Approximate values from a learned model (not simulated directly).

When AgKTl2Cl8 (I-4) is calculated with ML-r²SCAN+rVV10, the predicted direct band gap is 1.47 eV. When LaBS3 (Pna21) is calculated with ML-DFT (r2SCAN), the maximum longitudinal piezoelectric voltage coefficient is 46 mV m/N. We ran ML-r²SCAN+rVV10 on Cr2Ga3Sb3Pt16 (Pmn21) and found that its volume-normalized absorption cross section of a small nanosphere in water (400–700 nm) is 13.5 μm²/μm³. We ran ML-DFT (r2SCAN) on LiAg3O2 (Ibam) and found that its band strength A of the most intense IR absorption is 697 km/mol. We ran ML-DFT (r2SCAN) on Zn2BW2O6F7 (Cm) and found that its m_pol (holes) is 14.6 mₑ. We ran ML-r²SCAN+rVV10 shifted to the HSE06 gap on C4H12N2O8As2Zn2 (P-1) and found that its absorption coefficient at 589 nm from direct transitions is 0.0 per μm. We ran ML-DFT (r2SCAN) on RbZn2(InO3)Br2 (R32) and found that its predicted slope of the minimum direct gap vs. ln(V/V0) is -1.37 eV. When LuScV2O8 (I-4m2) is calculated with ML-DFT (r2SCAN), the maximum longitudinal piezoelectric coefficient e33* is 0.10 C/m2. When CuMn2Bi2S2 (P4/mmm) is calculated with ML-DFT (r2SCAN), the cell volume per atom is 21.5 Å³/atom. We ran ML-DFT (r2SCAN) on Hf2Zr4Ti3Al5V6 (P4/mmm) and found that its elastic modulus (E) is 145 GPa. When LiVTeO6 (P-31c) is calculated with ML-DFT (r2SCAN), the mh* along c is 3.7 mₑ. We ran ML-DFT (r2SCAN) on Hf2SiIr (Fm-3m) and found that its ΘD is 216 K. We ran ML-r²SCAN+rVV10 on Sr2Bi (I4/mmm) and found that its vibrational Helmholtz energy A_vib at 1000 K is -573 meV atom⁻¹. We ran ML-DFT (r2SCAN) on Y2F3Ge (Pmm2) and found that its optical reflectivity R at 633 nm is 33.4 %. We ran ML-r²SCAN+U shifted to the HSE06 gap on Li2VOF4 (Cc) and found that its predicted absorption onset relative to the band gap is 0.158 eV. When Mn3Al8GeO16 (Ama2) is calculated with ML-DFT (r2SCAN), the zone-center wavenumber νLO of the highest longitudinal mode is 858 1/cm.